Values estimated by a neural network for known or invented materials (not calculations):

a film of hexagonal MoTe2(0001) on Ga2O(110) [Pn-3m] was studied in ML-r2SCAN+rVV10 with HSE06 band edges, where its valence band offset ΔEv (positive if lower in Ga2O) equals -0.4 eV.
Within ML-r2SCAN+rVV10 with HSE06 band edges, a film of orthorhombic BaAu2P4(001) on tetragonal AlGaAs2(112) [zincblende (110)] is found to have a valence band offset ΔEv (positive if lower in AlGaAs2) of 0.1 eV.
Within ML-r2SCAN+rVV10 with HSE06 band edges, a film of cubic Ba2MgWO6(110) on cubic perovskite RbCaF3(110) is found to have a valence band offset ΔEv (positive if lower in RbCaF3) of 2.8 eV.
Within ML-r2SCAN+rVV10 with HSE06 band edges, Pmc21 AlGaN2(100) [wurtzite (11-20)] on P42/nmc ZrO2(100) is found to have a valence band offset ΔEv (positive if lower in ZrO2) of 1.9 eV.
a film of trigonal Er2O2Se(0001) on cubic CdS(110) was studied in ML-r2SCAN+rVV10 with HSE06 band edges (remark: 4f levels left out), where its valence band offset ΔEv (positive if lower in CdS) equals 1.0 eV.
Fm-3m CaSe(100) on Fm-3m PbSe(110) was studied in ML-r2SCAN+rVV10 with HSE06 band edges, where its valence band offset ΔEv (positive if lower in PbSe) equals -0.8 eV.
a film of orthorhombic Gd3NbO7(100) on cubic GaP(110) was studied in ML-r2SCAN+rVV10 with HSE06 band edges (remark: 4f levels left out), where its valence band offset ΔEv (positive if lower in GaP) equals -2.8 eV.
Within ML-r2SCAN+rVV10 with HSE06 band edges, a film of NaCl-type KH(100) on orthorhombic Ba2In2O5(100) is found to have a valence band offset ΔEv (positive if lower in Ba2In2O5) of -1.1 eV.
Within ML-r2SCAN+rVV10 with HSE06 band edges, a film of SiC(110) [F-43m] on pyroxene-type BiGaO3(100) is found to have a valence band offset ΔEv (positive if lower in BiGaO3) of 1.2 eV.
P4/ncc Sr3SiO5(110) on F-43m BeSe(110), fit 2 was studied in ML-r2SCAN+rVV10 with HSE06 band edges, where its valence band offset ΔEv (positive if lower in BeSe) equals 0.0 eV.
a film of orthorhombic La3TaO7(110) on orthorhombic Pb2OClF(010) was studied in ML-r2SCAN+rVV10 with HSE06 band edges, where its valence band offset ΔEv (positive if lower in Pb2OClF) equals 0.3 eV.
Within ML-r2SCAN+rVV10 with HSE06 band edges, a film of cubic MgAl2O4(110) on orthorhombic InGaN2(010) [wurtzite (10-10)] is found to have a valence band offset ΔEv (positive if lower in InGaN2) of -2.2 eV.
Within ML-r2SCAN+rVV10 with HSE06 band edges, a film of tetragonal BaWO4(001) on hexagonal MoTe2(0001), fit 2 is found to have a valence band offset ΔEv (positive if lower in MoTe2) of -2.9 eV.
a film of tetragonal InPS4(100) on tetragonal Si3Ge(112) [diamond structure (110)] was studied in ML-r2SCAN+rVV10 with HSE06 band edges, where its valence band offset ΔEv (positive if lower in Si3Ge) equals -1.5 eV.
Within ML-r2SCAN+rVV10 with HSE06 band edges, Fm-3m Li2S(110) on Cc BiScO3(010) is found to have a valence band offset ΔEv (positive if lower in BiScO3) of 0.9 eV.
Within ML-r2SCAN+rVV10 with HSE06 band edges, a film of orthorhombic CaNb2O4(100) on cubic BaSe(100) is found to have a valence band offset ΔEv (positive if lower in BaSe) of 2.0 eV.
a film of loellingite FeAs2(010) on rhombohedral Sb2Te3(0001) was studied in ML-r2SCAN+rVV10 with HSE06 band edges, where its valence band offset ΔEv (positive if lower in Sb2Te3) equals -0.7 eV.
Within ML-r2SCAN+rVV10 with HSE06 band edges, a film of hexagonal MnTe(10-10) on cubic RbH(100) is found to have a valence band offset ΔEv (positive if lower in RbH) of -0.5 eV.
P42/m La2Pd2O5(110) on Fd-3m ZnGa2O4(100) was studied in ML-r2SCAN+rVV10 with HSE06 band edges, where its valence band offset ΔEv (positive if lower in ZnGa2O4) equals 2.1 eV.
a film of cubic PbF2(110) on rhombohedral LaAlO3(10-14) was studied in ML-r2SCAN+rVV10 with HSE06 band edges, where its valence band offset ΔEv (positive if lower in LaAlO3) equals -0.9 eV.
a film of cubic NaF(100) on rhombohedral GeSb2Te4(0001) was studied in ML-r2SCAN+rVV10 with HSE06 band edges, where its valence band offset ΔEv (positive if lower in GeSb2Te4) equals -3.9 eV.
a film of tetragonal RbN3(100) on cubic NaBr(100) was studied in ML-r2SCAN+rVV10 with HSE06 band edges, where its valence band offset ΔEv (positive if lower in NaBr) equals 0.3 eV.
a film of tetragonal AgInSe2(101) on tetragonal Ba2HfS4(110) was studied in ML-r2SCAN+rVV10 with HSE06 band edges, where its valence band offset ΔEv (positive if lower in Ba2HfS4) equals 0.8 eV.
R-3m CuCrO2(01-12) on F-43m GaSb(111)A was studied in ML-r2SCAN+rVV10 with HSE06 band edges, where its valence band offset ΔEv (positive if lower in GaSb) equals -1.8 eV.
a film of cubic LaP(100) on orthorhombic Ca2SnO4(010) was studied in ML-r2SCAN+rVV10 with HSE06 band edges, where its valence band offset ΔEv (positive if lower in Ca2SnO4) equals 3.2 eV.
Within ML-r2SCAN+rVV10 with HSE06 band edges, a film of rhombohedral RbSmO2(10-14) on t-ZrO2(100) (remark: 4f levels left out) is found to have a valence band offset ΔEv (positive if lower in ZrO2) of 0.1 eV.
Within ML-r2SCAN+rVV10 with HSE06 band edges, a film of orthorhombic Ag2SO4(001) on cubic SiC2N4(100) is found to have a valence band offset ΔEv (positive if lower in SiC2N4) of 0.4 eV.
Within ML-r2SCAN+rVV10 with HSE06 band edges, P-6m2 GaSe(0001) on F-43m SiGe(110), fit 2 is found to have a valence band offset ΔEv (positive if lower in SiGe) of -0.5 eV.
a film of orthorhombic PtGeSe(010) on cubic Ge(100) was studied in ML-r2SCAN+rVV10 with HSE06 band edges, where its valence band offset ΔEv (positive if lower in Ge) equals -0.7 eV.
a film of cubic Xe(110) on 6H SiC(0001)B was studied in ML-r2SCAN+rVV10 with HSE06 band edges, where its valence band offset ΔEv (positive if lower in SiC) equals -2.5 eV.
Pm-3m CsHgF3(100) on R-3m B(01-12), fit 2 was studied in ML-r2SCAN+rVV10 with HSE06 band edges, where its valence band offset ΔEv (positive if lower in B) equals -1.9 eV.
Within ML-r2SCAN+rVV10 with HSE06 band edges, a film of tetragonal Ag2BaGeS4(110) on polar orthorhombic ZrO2(210) is found to have a valence band offset ΔEv (positive if lower in ZrO2) of 2.9 eV.